Surrogate-model predictions

Task: estimate the estimated HSE06 result for Ti replacing a C atom next to a Co atom at an interstitial site in 4H-SiC [P63mc].
Answer: pair binding energy at total charge +3 0.32 eV

Q: What does ML-predicted HSE06 give for a Cr atom at an interstitial site beside C on the Hf site in m-HfO2?
A: The energy released by the reaction C_Hf(0) + Cr_i(0) → C_Hf–Cr_i(0) is 2.41 eV.

Q: What does ML-estimated HSE06 give for the V_O-Be_i complex in monoclinic ZrO2?
A: The energy lowering upon pairing, v_O(-1) + Be_i(0) → v_O–Be_i(-1) is 1.22 eV.

Q: What does estimated HSE06 give for the Y-on-Ga substitution and P occupying one Ga site on neighbouring sites in wurtzite GaN [P63mc] (remark: shallow levels aren't counted)?
A: The +2/0 transition level relative to the CBM (downward) is 0.31 eV.

Task: estimate the estimated r2SCAN result for the -1 state of Sb(i) in Si (diamond-cubic).
Answer: migration barrier 0.84 eV

Task: estimate the ML-HSE06 result for the nearest-neighbour pair of S occupying one O site and an extra Mn atom between lattice sites in α-Al2O3 (remark: shallow levels aren't counted).
Answer: 0/-1 ionization level above the VBM 7.11 eV

Q: What does estimated HSE06 give for the N_O substitutional defect adjacent to a single B atom replacing Ga in β-Ga2O3?
A: The neutral complex dissociation energy is 0.2 eV.